Rough figures, taken from calculations and perturbed at random

Calculations on Sb replacing a Si atom next to a Cl atom at an interstitial site in Si-I with approximate HSE06 yield a binding energy at E_F = the conduction band's bottom of 0.36 eV.
With approximate HSE06, we obtain for the Ti_Hf-V_O pair in polar orthorhombic HfO2 a stabilization energy of the pair in Ti_Hf(-2) + v_O(0) → Ti_Hf–v_O(-2) of 0.51 eV.